Neural-network predictions for real and hypothetical materials (not calculations).

A (023) slab of ThAgB2 (thorium silver boride) [Cmcm] was studied in ML-DFT-r2SCAN, where its work function equals 3.4 eV.
Within ML-DFT-HSE06, F_i in RbScF4 (rubidium scandium fluoride) [Pmmn] (remark: further charges may be stable) is found to have a transition level above valence band (+1/0) of 1.0 eV.
Within ML-DFT-r2SCAN, a (0001) slab of WPt3 intermetallic [P63/mmc] is found to have an adsorption energy of CO by r2SCAN of -1.7 eV.
the Na0.5Ag0.5Ta0.5Nb0.5O3/NaSbO3 interface, strained to Sr0.5Ca0.5GeO3 (001) was studied in an ML model of a dielectric-dependent hybrid + SOC (remark: this method failed a lab check), where its electron barrier from the first layer into the second equals -0.5 eV.
Within ML-DFT-r2SCAN, amorphous Al92Y8 oxynitride with 50% N (remark: a learned potential made the glass) is found to have a static dielectric constant of 10.
Within ML-r2SCAN+rVV10, InMnSnS3 [P21/m] is found to have an estimated band gap of 0.1 eV.
Within ML-DFT-r2SCAN, a (40-1) slab of Cd5MgO6 (cadmium magnesium oxide) [C2/m] (from the bulk band edges) is found to have an ionization potential of 5.2 eV.
A (100) slab of RaBi2F8 (radium bismuth fluoride) [C2/m] (from the bulk band edges) was studied in ML-DFT-HSE06, where its ionization potential equals 7.9 eV.